Machine-learned estimates follow: all values approximate what the named method would give, and none is a calculation or measurement. Some random noise has been added.

For the TiN(001)/WSi2(001) (molybdenum disilicide structure) interface after the addition of 9.7e14 atoms/cm² of F (remark: not checked against measurements), the work of separation at the surrogate r2SCAN level of theory is 0.3 J/m2.
Q: What is the surrogate r2SCAN relaxed work of separation for Ni(001) on rutile-type RuO2(100) with 7.2 atoms/nm² of S between them (remark: not checked against measurements)? A: 0.3 J/m².
Using surrogate r2SCAN+rVV10, we find that the relaxed adhesion energy (work per area to split the interface, minimized over which surface keeps the impurity) for the Ta(110)/YAlO3(100) (orthorhombic perovskite structure) stack with a sheet density of 2.6e14 Cl atoms per cm² between the layers (remark: this method failed a lab check: a work of adhesion's change between two substrates) is 1.08 J/m².
We consider a film of Ni(001) on RuO2(110) (rutile structure) with 8.9 atoms/nm² of Zr at the interface (remark: this method has passed no lab check, and failed one on pairs that react), for which the surrogate r2SCAN+rVV10 work of separation (relaxed, with the impurity staying on whichever surface gives the lower energy) is about 3.2 J/m2.
The predicted work of separation (relaxed, with the impurity staying on whichever surface gives the lower energy) for the interface between Rh(111) and β-gallia-type Ga2O3(010) containing Cl impurities at 8.0e14 cm⁻² (remark: this method failed a lab check: a work of adhesion's change between two substrates), using surrogate r2SCAN+rVV10, is about 0.5 J/m².
With surrogate r2SCAN, the relaxed work of separation (impurity left on the energetically preferred surface) for a layer of Ag(001) on a substrate of V-ended SrVO3(001) (cubic perovskite structure) with 8.2e14 atoms/cm² of O sandwiched between them (remark: not checked against measurements) is about 1.3 J/m2.
Next is an interface holding 1/2 ML of S between RuAl(110) and YAlO3(100) (orthorhombic perovskite structure) (remark: this method failed a lab check: a work of adhesion's change between two substrates), where surrogate r2SCAN+rVV10 puts the interfacial work of separation at 0.36 J/m2.
Method: surrogate r2SCAN; property: interfacial work of separation; structure: the Cd(0001)/HfO2(110) (polar orthorhombic hafnia structure) boundary decorated with an amount of C equivalent to 0.90 ML (remark: not checked against measurements); value: about 0.4 J/m².
Surrogate r2SCAN relaxed interfacial work of separation for the Pd(111)-on-MgAl2O4(001) (spinel structure) interface carrying 12.3 atoms/nm² of F (remark: not checked against measurements): 0.6 J/m2.
We consider the Ba(110)/fluorite-type ThO2(111) stack with F at 8.2 atoms per nm² between the layers (remark: not checked against measurements), for which the surrogate r2SCAN relaxed interfacial work of separation is about 0.80 J/m².
Going by surrogate r2SCAN, the relaxed separation work (lower of the values for leaving the impurity on the film or on the substrate) for CrB-type TaB(111) coated with NiAl(110), with B at 0.85 monolayer coverage at the boundary (remark: not checked against measurements) should be about 2.9 J/m².
Entry for Na(110) on baddeleyite-type ZrO2(111) with 12.1 N atoms per square nanometre trapped beneath the film (remark: not checked against measurements): surrogate r2SCAN interfacial work of separation (both surfaces relaxed, impurity retained by the one that binds it more strongly) = 0.57 J/m².
In the surrogate r2SCAN+rVV10 description of the Bi(0001)/MgB-ended aluminium diboride-type MgB2(10-14) boundary decorated with B impurities at 1.4e15 cm⁻² (remark: this method has passed no lab check, and failed one on pairs that react), the interfacial work of separation (both surfaces relaxed, impurity retained by the one that binds it more strongly) is 0.5 J/m².
